ML-r²SCAN predicts that RuVP (No. 156) has a Drude plasma frequency of 2.35 eV.
ML-r2SCAN+rVV10 gives a film of SrGa4(101) on Ge2ON2(110) (remark: this method failed a lab check) a work of separation W_sep of 2.10 J/m^2.
ML-r2SCAN+rVV10 with HSE06 band edges predicts that a film of CuBS2(101) on lead zirconate (100), fit 3 has a ΔEv (CuBS2 relative to PbZrO3) of 0.51 eV.
ML-HSE06 with spin–orbit coupling gives the AlxGa1−xN (x = 0.4375)/In0.125Al0.375Ga0.5N heterojunction on a (0001) Al0.1875Ga0.8125N substrate (remark: this method failed a lab check) a ΔEv (Al0.4375Ga0.5625N relative to In0.125Al0.375Ga0.5N) of -0.22 eV.
ML-r²SCAN predicts that the (0001) surface of Al3Pt4La (No. 166) has a vacuum work function of 2.45 eV.
ML-r2SCAN+rVV10 gives a film of Al6Ge5(10-11) on ThGe(100) (remark: this method failed a lab check) a work of separation W_sep of 1.81 J/m^2.
ML-r2SCAN with HSE06's shift gives glassy Ge5Sb59Te36 (at.%) (remark: a learned potential made the glass; this method failed a lab check) a predicted optical band gap (Tauc) of 0.33 eV.
ML-HSE06 with spin–orbit coupling gives Si0.46875Ge0.4375Sn0.09375/Si0.875Sn0.125 on GaAs(110) (remark: this method failed a lab check) a ΔEv (Si0.46875Ge0.4375Sn0.09375 relative to Si0.875Sn0.125) of 0.20 eV.